{"formula": "Ir4 Mg10 Y5(210)", "sg": "P4/mbm", "xc": "ML-r²SCAN", "surface energy [J m-2]": 1.16}
{"formula": "Er1 Fe1 Zn2(201)", "sg": "C2", "xc": "ML-r²SCAN", "E_vac − E_F [eV]": 3.62}
{"formula": "FeScO3", "sg": "R3c", "case": "(11-20) surface", "xc": "ML-r²SCAN", "ionization potential (IP) [eV]": 6.00}
{"formula": "non-crystalline BiGaSe (atomic ratio Bi:Ga:Se = 30:23:47)", "xc": "ML-r²SCAN+rVV10", "remark": "a learned potential made the glass", "mass density (ρ) [g/cm³]": 6.07}